The following values are all machine-learning estimates of the named functional's results, rather than calculations or measurements. Some random noise has been added.

Turning to a single C interstitial at the boundary between Ge(111) and a film of TiAl3 (remark: an idealized interface), the ML-predicted r2SCAN segregation energy per dopant atom amounts to -3.34 eV.
For a single vanadium interstitial where YSb (rock salt) meets Si(001) (remark: an idealized interface), the interface segregation energy (lowest-energy interface site minus semiconductor bulk site) at the ML-predicted r2SCAN level of theory is about -1.4 eV.
With exchange and correlation described by ML-predicted r2SCAN, the segregation energy per dopant atom for one S atom in an interstitial position at the plane of contact between amorphous ErLaO3 and Si(001) (remark: an idealized interface; a learned potential made the glass) is -2.0 eV.
System: Sb on a host lattice site in the interfacial region of YCu5 (relaxed from COD 2106139)/Si(110) (remark: an idealized interface); functional: ML-predicted r2SCAN; interfacial segregation energy: -1.28 eV.
Evaluating the interface segregation energy (lowest-energy interface site minus semiconductor bulk site) for the As-on-Si substitution at the La/Si(111) interface (remark: an idealized interface) with ML-predicted r2SCAN gives -0.50 eV.
We report the ML-predicted r2SCAN dopant segregation energy (best interface site relative to the semiconductor interior, negative if the interface is preferred) for a single H interstitial at an interface site in the Cd/Ge(001) stack (remark: an idealized interface) as -0.92 eV.
The entry for the Mo_i defect at the interface between Pd2Ge (Fe2P type) and SiGe(001) (remark: an idealized interface) records the ML-predicted r2SCAN interface segregation energy as -1.37 eV.
As for alpha-FeSi2 on Si(001) with substitutional S at the interface (remark: an idealized interface), the segregation energy (final minus initial energy as the dopant leaves the semiconductor interior for the best interface site) with ML-predicted r2SCAN comes out at about -1.5 eV.
